Surrogate-model predictions

Compound; Method; Remark; W_sep [J/m2]
orthorhombic Zr₃AlN(021)/tetragonal V₃B₂(100) interface; ML-predicted r²SCAN+rVV10; -; 4.23
fluorite-type PtIn₂(111)/cubic CoSi₂(111) interface; ML-predicted r²SCAN+rVV10; -; 1.76
α-Pt₂Si(100)/rhombohedral Ba₂PCl(0001) interface; ML-predicted r²SCAN+rVV10; this method failed a lab check: work of separation; 0.65
monoclinic NbAs₂(001)/orthorhombic GeS(100) interface; ML-predicted r²SCAN+rVV10; this method failed a lab check: work of separation; 1.75
cubic FeCo(110)/antiperovskite Ti₃AlN(110) interface; ML-predicted r²SCAN+rVV10; -; 4.69
TiSi₂(010) [Cmcm]/orthorhombic PdGe(101) interface; ML-predicted r²SCAN+rVV10; -; 2.76
hexagonal WB₂(0001)/hexagonal AlN(10-10) interface; ML-predicted r²SCAN+rVV10; this method failed a lab check: work of separation; 3.65
hexagonal YCu₅(0001)/trigonal Ge₂As₂Te₅(0001) interface; ML-predicted r²SCAN+rVV10; this method failed a lab check: work of separation; 1.47
hexagonal CdSe(0001)B/orthorhombic MgB₄(100) interface; ML-predicted r²SCAN+rVV10; -; 1.04
Co(0001)/MoC(10−11) (tungsten carbide structure) interface; ML-predicted r²SCAN+rVV10; this method has passed no lab check, and failed one on pairs that react; 4.01
MAX-phase Ti₂AlN(0001)/hexagonal K₃Sb(0001) interface; ML-predicted r²SCAN+rVV10; this method failed a lab check: work of separation; 0.84
cubic Fe(110)/tetragonal CuMnAs(100) interface; ML-predicted r²SCAN+rVV10; -; 3.45
tetragonal Ca₄Sb₂O(001)/orthorhombic SrGd₂O₄(001) interface; ML-predicted r²SCAN+rVV10; -; 0.69
cubic Cu₃Au(110)/orthorhombic Co₂Si(100) interface; ML-predicted r²SCAN+rVV10; -; 3.94
cubic LuMg(111)/cubic Ge(111) interface; ML-predicted r²SCAN+rVV10; this method failed a lab check: work of separation; 2.62
Pnma IrGe(001) on P4/mbm YB4(100); ML-predicted r²SCAN+rVV10; -; 2.67
tetragonal FeNi(100)/cubic FeSi(110) interface; ML-predicted r²SCAN+rVV10; this method failed a lab check: work of separation; 4.24
C2/m Y2Si2O7(110) on Fm-3m PbSe(110); ML-predicted r²SCAN+rVV10; -; 0.5
P63/mmc Ti(0001) on P2/c MgWO4(010); ML-predicted r²SCAN+rVV10; this method failed a lab check: work of separation; 2.93
P4/nmm HfSiS(001) on Pcca BiGaO3(100); ML-predicted r²SCAN+rVV10; this method failed a lab check: work of separation; 0.83
cubic NbC(100)/rhombohedral LaCuO₂(01-12) interface; ML-predicted r²SCAN+rVV10; this method failed a lab check: work of separation; 1.17
hexagonal Sr(10-11)/cubic SrO(100) interface; ML-predicted r²SCAN+rVV10; this method failed a lab check: work of separation; 0.53
orthorhombic ZrGe₂(010)/cubic FeCo(110) interface; ML-predicted r²SCAN+rVV10; -; 3.78
cubic TiW(110) [bcc (110)]/orthorhombic Bi₂O₂S(110) interface; ML-predicted r²SCAN+rVV10; this method failed a lab check: work of separation; 3.02